Estimates for ideal, clean interfaces

Q: What does estimated r2SCAN+rVV10 give for V (110) in contact with HfO<sub>2</sub> (100) (polar orthorhombic hafnia structure) (remark: this method failed a lab check: a work of adhesion's change between two substrates)?
A: The work of separation is 2.78 J/m².